ML-DFT-r2SCAN gives melt-quenched amorphous cobalt-iron-boron (62 at.% Co, 27 at.% Fe and 11 at.% B) (remark: a learned potential made the glass; the modulus is about 15% above a fully relaxed glass's) a Young's modulus of 163 GPa.
ML-r²SCAN with HSE06's shift gives amorphous Zr66Hf21Ta13 oxide (remark: a learned potential made the glass; this method failed a lab check) a predicted Tauc gap of 4.96 eV.
ML-r²SCAN with HSE06's shift gives amorphous Si47Al38Ge8Ca7 oxynitride with 48% N (remark: a learned potential made the glass; this method failed a lab check) a predicted Tauc gap of 4.68 eV.
ML-DFT-r2SCAN gives CrNa$_{2}$O$_{4}$ (Pnma) a mean electron mass of 8.1 electron masses.
ML-r²SCAN with HSE06 band edges gives N on O's site in In2TiO5 (Pnma) (in the growth that favours it most) (remark: further charges may be stable) a formation energy with Fermi level in mid gap of 2.61 eV.
ML-r²SCAN+rVV10 gives Sc6Mn2Sb2Te7I14 (Cc) an energy of formation of -1.08 eV per atom.
ML-r²SCAN+rVV10 predicts that Cu$_{9}$In$_{3}$S$_{16}$Sb$_{4}$ (Pmn2$_{1}$) has a mean electron mass of 0.50 electron masses.
ML-DFT-r2SCAN predicts that a neutral missing Se atom in Bi$_{4}$CSe$_{5}$ (C2/m) (μ_Se at the Se-rich limit) has a defect formation energy of 1.12 eV.
ML-DFT-r2SCAN predicts that the C$_{2}$Mo$_{2}$V(112) surface (Cmcm) has a surface energy of 2.39 J/m².
ML-r²SCAN with HSE06 band edges gives the O self-interstitial in CrNO$_{5}$Ti$_{2}$V (P1) (remark: further charges may be stable) a transition level above valence band (+1/0) of 0.54 eV.
ML-DFT-r2SCAN gives ZrZn2 on InP(110) an interface energy of 0.02 J/m².
ML-DFT-r2SCAN gives the Cd$_{2}$O$_{4}$Pd(110) surface (P4$_{1}$22) an ionization potential of 5.34 eV.
ML-HSE06 + spin-orbit coupling predicts that the Ga$_{0.25}$In$_{0.75}$As/In$_{0.375}$Al$_{0.625}$As$_{0.75}$P$_{0.25}$ interface on a (001) InAs substrate (remark: this method failed a lab check) has an electron barrier from the first layer into the second of 0.88 eV.
ML-r²SCAN with HSE06's shift gives glassy Ti/Zr-doped Al$_{2}$O$_{3}$ (7 cation % Ti and 4 cation % Zr) (remark: a learned potential made the glass; this method failed a lab check) a predicted Tauc gap of 4.37 eV.
ML-r²SCAN+rVV10 with HSE06 band edges predicts that the CaMg$_{2}$N$_{2}$(0001)/Mg$_{2}$Si(111) interface, coincidence cell 3 has a valence offset (film less substrate) of -1.08 eV.
ML-DFT-r2SCAN predicts that Ba$_{6}$PdRh$_{2}$ (P$\bar{3}$1m) has a predicted band gap of 0.00 eV.